Si3Ag6Hg3Te2Se6S4 in P-1 by ML-r2SCAN → r2SCAN electronic dielectric constant 8
Ca3ScZn4 in P4/mmm by ML-r2SCAN → unscreened plasma frequency 4.7 eV
Mg3Te2O in C2/m by ML-r²SCANh → high-frequency relative permittivity 5.9
PtTe2/InP(110) Schottky contact by ML-r2SCAN → γ_int 0.5 J m⁻²